ordered Cd0.5Zn0.5S in P-4m2; ML-r²SCAN; vibrational free energy (50 K): 35 meV/atom